# Predictions of a model fitted to DFT for known or invented materials (not first-principles results)

amorphous Hf0.55Sr0.3Al0.15O1.625 by ML-r²SCAN+rVV10 (remark: a learned potential made the glass) => density ρ 6.98 g/cm³
amorphous Ni9Ti83Zr8 by ML-r2SCAN (remark: a learned potential made the glass) => density ρ 5.09 g/cm³
amorphous Hf48La31Ta21 oxide by ML-r²SCAN+rVV10 (remark: a learned potential made the glass) => density ρ 8.12 g/cm³
amorphous Ca13Se53Te34 by ML-r²SCAN+rVV10 (remark: a learned potential made the glass) => density ρ 4.86 g/cm³
amorphous Bi0.59Zn0.2Pb0.21O1.295 by ML-r²SCAN+rVV10 (remark: a learned potential made the glass) => density ρ 7.99 g/cm³
amorphous ZrSiOxNy (Zr:Si = 76:24, O:N = 84:16) by ML-r²SCAN+rVV10 (remark: a learned potential made the glass) => density ρ 4.85 g/cm³
amorphous Na7Te93 by ML-r²SCAN+rVV10 (remark: a learned potential made the glass) => density ρ 5.70 g/cm³
amorphous Hf73Al27 oxynitride with 47% N by ML-r²SCAN+rVV10 (remark: a learned potential made the glass) => density ρ 8.62 g/cm³
amorphous Ni26S20Sb27Se27 by ML-r²SCAN+rVV10 (remark: a learned potential made the glass) => density ρ 5.19 g/cm³
amorphous Ta72Mg20Si8 oxide by ML-r²SCAN+rVV10 (remark: a learned potential made the glass) => density ρ 6.78 g/cm³
amorphous Si0.81P0.12K0.07O1.955 by ML-r²SCAN+rVV10 (remark: a learned potential made the glass) => density ρ 2.27 g/cm³
amorphous Fe81P9Ta4W6 by ML-r2SCAN (remark: a learned potential made the glass) => density ρ 8.90 g/cm³
amorphous Ti82Zr11Al7 oxide by ML-r²SCAN+rVV10 (remark: a learned potential made the glass) => density ρ 4.08 g/cm³
amorphous Ag5S84Te11 by ML-r²SCAN+rVV10 (remark: a learned potential made the glass) => density ρ 2.92 g/cm³
amorphous Mg54Fe26B20 oxide by ML-r²SCAN+rVV10 (remark: a learned potential made the glass) => density ρ 3.42 g/cm³
amorphous Hf0.9Ti0.05Si0.05O2 by ML-r²SCAN+rVV10 (remark: a learned potential made the glass) => density ρ 8.91 g/cm³
amorphous In68Y21Sn11 oxide by ML-r²SCAN+rVV10 (remark: a learned potential made the glass) => density ρ 6.48 g/cm³
amorphous Ga11Ge53Se36 by ML-r²SCAN+rVV10 (remark: a learned potential made the glass) => density ρ 4.97 g/cm³
amorphous SiZrCaYOxNy (Si:Zr:Ca:Y = 45:33:17:5, O:N = 83:17) by ML-r²SCAN+rVV10 (remark: a learned potential made the glass) => density ρ 3.77 g/cm³
amorphous Ge27S10Sb37Te26 by ML-r²SCAN+rVV10 (remark: a learned potential made the glass) => density ρ 5.50 g/cm³
amorphous Ge39Te9S52 by ML-r²SCAN+rVV10 (remark: a learned potential made the glass) => density ρ 3.49 g/cm³
amorphous SiYOxNy (Si:Y = 86:14, O:N = 68:32) by ML-r²SCAN+rVV10 (remark: a learned potential made the glass) => density ρ 3.00 g/cm³
amorphous Ta93Mg7 oxide by ML-r²SCAN+rVV10 (remark: a learned potential made the glass) => density ρ 7.39 g/cm³
amorphous La0.69Ti0.2Nb0.11O1.71 by ML-r²SCAN+rVV10 (remark: a learned potential made the glass) => density ρ 5.76 g/cm³